Within ML-r2SCAN, trigonal Nb9Zr3Si2B22 [P3_221] is found to have a room-temperature resistivity of 17.8 μΩ·cm. cubic La4SiAs3 [Pm-3m] was studied in ML-r2SCAN, where its room-temperature resistivity equals 53 μΩ·cm. Within ML-r2SCAN, orthorhombic La4InSiBiN2 [Cmcm] is found to have a room-temperature resistivity of 94 μΩ·cm. Within ML-r2SCAN, tetragonal InNi3 [I4/mmm] is found to have a room-temperature resistivity of 9.7 μΩ·cm. Within ML-r2SCAN, tetragonal AuCeSb2 [P4/nmm] is found to have a room-temperature resistivity of 39.9 μΩ·cm. TiReGe [P-62m] was studied in ML-PBEsol, where its room-temperature resistivity equals 71 μΩ·cm. Within ML-PBEsol, monoclinic Pd7S2 [P2_1/c] is found to have a room-temperature resistivity of 82 μΩ·cm. hexagonal PtIrP [P-62m] was studied in ML-PBEsol, where its room-temperature resistivity equals 42.2 μΩ·cm. orthorhombic Cr4Zr2Mg3Ge12 [Cmm2] was studied in ML-r2SCAN, where its room-temperature resistivity equals 113 μΩ·cm. Within ML-r2SCAN, monoclinic Ga3Te2 [C2/m] is found to have a room-temperature resistivity of 53 μΩ·cm. Within ML-PBEsol, Fe2IrSi [F-43m] is found to have a room-temperature resistivity of 20.4 μΩ·cm. orthorhombic ZrV2Si2Ir [Pnma] was studied in ML-r2SCAN, where its room-temperature resistivity equals 77 μΩ·cm. trigonal Al3Cu2 [P-3m1] was studied in ML-r2SCAN, where its room-temperature resistivity equals 6.4 μΩ·cm. orthorhombic Cu5ScHfTe3Se5 [Cmcm] was studied in ML-r2SCAN, where its room-temperature resistivity equals 76 μΩ·cm. Within ML-r2SCAN, Ti6PtBi2 [P-62m] is found to have a room-temperature resistivity of 105 μΩ·cm. Within ML-r2SCAN, Pd6Pt5Cu [Cmmm] is found to have a room-temperature resistivity of 15.5 μΩ·cm. orthorhombic NiPu3O [Cmcm] was studied in ML-r2SCAN, where its room-temperature resistivity equals 129 μΩ·cm. Within ML-r2SCAN, orthorhombic CuZr3C [Cmcm] is found to have a room-temperature resistivity of 70 μΩ·cm. Within ML-r2SCAN, cubic Co3Y [Pm-3m] is found to have a room-temperature resistivity of 38.7 μΩ·cm. tetragonal Ni2Al5Ti3Zr2 [P4/mmm] was studied in ML-PBEsol, where its room-temperature resistivity equals 50 μΩ·cm. Within ML-r2SCAN, Zr10Ga6N [P-31m] is found to have a room-temperature resistivity of 158 μΩ·cm. hexagonal Zr5GeP3 [P6_3/mcm] was studied in ML-r2SCAN, where its room-temperature resistivity equals 61 μΩ·cm. cubic F3Zn [Pm-3m] was studied in ML-PBEsol + spin-orbit coupling, where its room-temperature resistivity equals 28.6 μΩ·cm. Within ML-PBEsol, orthorhombic Cr5ZnV6Ca6Si3 [Cmcm] is found to have a room-temperature resistivity of 111 μΩ·cm.